Estimates for ideal, clean interfaces

Pnma MoO3(100) on Immm Rb2PtS2(011) / ML-estimated r²SCAN+rVV10 / work of separation 0.64 J/m²
P-3m1 Ni2In3(0001) on P63/mmc MoSe2(0001) / ML-estimated r²SCAN+rVV10 (remark: this method failed a lab check: work of separation) / work of separation 0.52 J/m²
cubic Pd(111)/tetragonal Pt3Ge(112) interface / ML-estimated r²SCAN+rVV10 / work of separation 3.25 J/m²
tetragonal TaNi2(001)/monoclinic Y2Si2O7(110) interface / ML-estimated r²SCAN+rVV10 (remark: this method failed a lab check: work of separation) / work of separation 1.37 J/m²
orthorhombic V2C(110)/cubic Fe(110) interface / ML-estimated r²SCAN+rVV10 / work of separation 4.73 J/m²
monoclinic TaS3(10-1)/cubic BeSe(110) interface / ML-estimated r²SCAN+rVV10 (remark: this method failed a lab check: work of separation) / work of separation 0.18 J/m²
cubic TiN(100)/hexagonal Be(0001) interface / ML-estimated r²SCAN+rVV10 / work of separation 1.62 J/m²
monoclinic Nb2Se(001)/TiSi2(001) (Cmcm) interface / ML-estimated r²SCAN+rVV10 / work of separation 1.96 J/m²
Pm-3m CoGa(110) on Fd-3m ScNi2(111) / ML-estimated r²SCAN+rVV10 / work of separation 3.95 J/m²
cubic YNiBi(100)/cubic RbCaF3(110) interface / ML-estimated r²SCAN+rVV10 / work of separation 0.94 J/m²
Cu(111) on W-ended W2B(001) (CuAl2 structure) / ML-estimated r²SCAN+rVV10 (remark: this method has passed no lab check, and failed one on pairs that react) / work of separation 4.38 J/m²
hexagonal Co(10-10)/cubic BaSnO3(110) interface / ML-estimated r²SCAN+rVV10 (remark: this method failed a lab check: work of separation) / work of separation 2.25 J/m²